Crystal & Method & Remark & Result \\
\hline
In0.4375Ga0.5625As/In0.125Ga0.875As on GaAs(001) & ML-HSE06 + SOC & this method failed a lab check & valence band step from In$_{0.125}$Ga$_{0.875}$As to In$_{0.4375}$Ga$_{0.5625}$As 0.11 eV \\
InPSb (Sb fraction 0.125)/In$_{0.375}$Al$_{0.5}$Ga$_{0.125}$As heterojunction, pseudomorphic on InP(001) & ML-HSE06 + SOC & this method failed a lab check & valence band step from In$_{0.375}$Al$_{0.5}$Ga$_{0.125}$As to InP$_{0.875}$Sb$_{0.125}$ 0.14 eV \\
AlGaAs (Al fraction 0.8125)/ZnMgS (Zn fraction 0.3125) heterojunction, pseudomorphic on GaAs(001) & ML-HSE06 + SOC & this method failed a lab check & valence band step from Zn$_{0.3125}$Mg$_{0.6875}$S to Al$_{0.8125}$Ga$_{0.1875}$As 1.92 eV \\
Zn$_{0.125}$Mg$_{0.875}$S$_{0.5}$Se$_{0.5}$/InAlP (In fraction 0.1875) heterojunction, pseudomorphic on GaAs(110) & ML-HSE06 + SOC & this method failed a lab check & valence band step from In$_{0.1875}$Al$_{0.8125}$P to Zn$_{0.125}$Mg$_{0.875}$S$_{0.5}$Se$_{0.5}$ -1.28 eV \\
In0.125Al0.375Ga0.5N/Al0.0625Ga0.9375N on InN(0001) & ML-HSE06 + SOC & this method failed a lab check & valence band step from Al$_{0.0625}$Ga$_{0.9375}$N to In$_{0.125}$Al$_{0.375}$Ga$_{0.5}$N -0.11 eV \\
GaAs0.25Sb0.75/InAs0.625P0.375 on GaAs0.5625Sb0.4375(001) & ML-HSE06 + SOC & this method failed a lab check & valence band step from InAs$_{0.625}$P$_{0.375}$ to GaAs$_{0.25}$Sb$_{0.75}$ 0.68 eV \\
GaN/In$_{0.0625}$Al$_{0.3125}$Ga$_{0.625}$N heterojunction, pseudomorphic on Mg$_{0.0625}$Zn$_{0.9375}$O(0001) & ML-HSE06 + SOC & this method failed a lab check & valence band step from In$_{0.0625}$Al$_{0.3125}$Ga$_{0.625}$N to GaN 0.15 eV \\
In0.5625Ga0.4375N0.625Sb0.375/Al0.8125Ga0.1875As on AlAs0.125P0.875(001) & ML-HSE06 + SOC & this method failed a lab check & valence band step from Al$_{0.8125}$Ga$_{0.1875}$As to In$_{0.5625}$Ga$_{0.4375}$N$_{0.625}$Sb$_{0.375}$ 1.19 eV \\
In$_{0.8125}$Ga$_{0.1875}$As$_{0.125}$P$_{0.875}$/In$_{0.4375}$Al$_{0.1875}$Ga$_{0.375}$As$_{0.375}$P$_{0.625}$ heterojunction, pseudomorphic on In$_{0.25}$Al$_{0.75}$As(001) & ML-HSE06 + SOC & this method failed a lab check & valence band step from In$_{0.4375}$Al$_{0.1875}$Ga$_{0.375}$As$_{0.375}$P$_{0.625}$ to In$_{0.8125}$Ga$_{0.1875}$As$_{0.125}$P$_{0.875}$ -0.01 eV \\
In0.625Ga0.375As/In0.6875Al0.3125As0.3125P0.6875 on In0.625Al0.375As(001) & ML-HSE06 + SOC & this method failed a lab check & valence band step from In$_{0.6875}$Al$_{0.3125}$As$_{0.3125}$P$_{0.6875}$ to In$_{0.625}$Ga$_{0.375}$As 0.36 eV \\
MgS0.625Se0.125Te0.25/AlAs0.5Sb0.5 on In0.875Ga0.125P(001) & ML-HSE06 + SOC & this method failed a lab check & valence band step from AlAs$_{0.5}$Sb$_{0.5}$ to MgS$_{0.625}$Se$_{0.125}$Te$_{0.25}$ -1.46 eV \\
Zn$_{0.9375}$Cd$_{0.0625}$S$_{0.6875}$Te$_{0.3125}$/AlGaP (Al fraction 0.6875) heterojunction, pseudomorphic on Zn$_{0.6875}$Mg$_{0.3125}$Se(001) & ML-HSE06 + SOC & this method failed a lab check & valence band step from Al$_{0.6875}$Ga$_{0.3125}$P to Zn$_{0.9375}$Cd$_{0.0625}$S$_{0.6875}$Te$_{0.3125}$ 0.07 eV \\
CdMgTe (Cd fraction 0.75)/HgCdTe (Hg fraction 0.5) heterojunction, pseudomorphic on CdTe(001) & ML-HSE06 + SOC & this method failed a lab check & valence band step from Hg$_{0.5}$Cd$_{0.5}$Te to Cd$_{0.75}$Mg$_{0.25}$Te -0.40 eV \\
AlAs/In$_{0.125}$Ga$_{0.875}$P$_{0.8125}$Sb$_{0.1875}$ heterojunction, pseudomorphic on GaAs(001) & ML-HSE06 + SOC & this method failed a lab check & valence band step from In$_{0.125}$Ga$_{0.875}$P$_{0.8125}$Sb$_{0.1875}$ to AlAs -0.54 eV \\
InAs/AlPSb (Sb fraction 0.5625) heterojunction, pseudomorphic on InAs(001) & ML-HSE06 + SOC & this method failed a lab check & valence band step from AlP$_{0.4375}$Sb$_{0.5625}$ to InAs -0.04 eV \\
InGaAs (In fraction 0.0625)/AlGaAs (Al fraction 0.625) heterojunction, pseudomorphic on GaAs(110) & ML-HSE06 + SOC & this method failed a lab check & valence band step from Al$_{0.625}$Ga$_{0.375}$As to In$_{0.0625}$Ga$_{0.9375}$As 0.40 eV \\
GaSb/In0.75Ga0.25P on In0.625Ga0.375P(110) & ML-HSE06 + SOC & this method failed a lab check & valence band step from In$_{0.75}$Ga$_{0.25}$P to GaSb 1.48 eV \\
In$_{0.375}$Al$_{0.625}$As$_{0.9375}$Sb$_{0.0625}$/In$_{0.4375}$Al$_{0.5625}$As$_{0.5}$P$_{0.5}$ heterojunction, pseudomorphic on InP(001) & ML-HSE06 + SOC & this method failed a lab check & valence band step from In$_{0.4375}$Al$_{0.5625}$As$_{0.5}$P$_{0.5}$ to In$_{0.375}$Al$_{0.625}$As$_{0.9375}$Sb$_{0.0625}$ 0.20 eV \\
CdMgS (Cd fraction 0.75)/AlPSb (Sb fraction 0.0625) heterojunction, pseudomorphic on InP(001) & ML-HSE06 + SOC & this method failed a lab check & valence band step from AlP$_{0.9375}$Sb$_{0.0625}$ to Cd$_{0.75}$Mg$_{0.25}$S -1.27 eV \\
MgS0.125Se0.8125Te0.0625/Zn0.5Cd0.5Se on InP(110) & ML-HSE06 + SOC & this method failed a lab check & valence band step from Zn$_{0.5}$Cd$_{0.5}$Se to MgS$_{0.125}$Se$_{0.8125}$Te$_{0.0625}$ -0.57 eV \\
InGaP (In fraction 0.25)/GaAsP (P fraction 0.375) heterojunction, pseudomorphic on InP(001) & ML-HSE06 + SOC & this method failed a lab check & valence band step from GaAs$_{0.625}$P$_{0.375}$ to In$_{0.25}$Ga$_{0.75}$P -0.24 eV \\
In0.5Al0.3125Ga0.1875P/AlP on GaP(110) & ML-HSE06 + SOC & this method failed a lab check & valence band step from AlP to In$_{0.5}$Al$_{0.3125}$Ga$_{0.1875}$P 0.65 eV \\
GaAsSb (Sb fraction 0.8125)/InGaAs (In fraction 0.375) heterojunction, pseudomorphic on In$_{0.125}$Al$_{0.8125}$Ga$_{0.0625}$As$_{0.0625}$P$_{0.9375}$(001) & ML-HSE06 + SOC & this method failed a lab check & valence band step from In$_{0.375}$Ga$_{0.625}$As to GaAs$_{0.1875}$Sb$_{0.8125}$ 0.86 eV \\
In$_{0.625}$Al$_{0.0625}$Ga$_{0.3125}$P/AlAsP (P fraction 0.8125) heterojunction, pseudomorphic on Si$_{0.5}$Ge$_{0.5}$(001) & ML-HSE06 + SOC & this method failed a lab check & valence band step from AlAs$_{0.1875}$P$_{0.8125}$ to In$_{0.625}$Al$_{0.0625}$Ga$_{0.3125}$P 0.48 eV \\